crystal, symmetry, functional, Im ε_inter at ħω = 0.5 eV
CaCu2As2, No. 123, ML-r2SCAN, 29